Machine-learning estimates, not calculations

With surrogate r2SCAN+rVV10, we obtain for Pm-3n V3Si(110) on P-3m1 SnS2(0001) (remark: this method failed a lab check: work of separation) a work of separation of 4.47 J m-2.
Calculations on cubic CsPbCl3(110) covered by tetragonal WB(001) with surrogate r2SCAN+rVV10 (remark: this method failed a lab check: work of separation) yield a work of separation of 0.66 J m-2.